Machine-learning estimates, not calculations

1. Hf0.5Zr0.5O2 in hafnia's polar orthorhombic form, with Hf and Zr in alternate (001) planes, nearest-neighbour pair of the Al-on-Hf substitution and I occupying one O site: estimated HSE06 neutral-state association energy 5.59 eV
2. θ-Al2O3, N_O substitution beside Be on the Al site: ML-predicted HSE06 binding energy (positive if they attract) (between neutral defects) 1.34 eV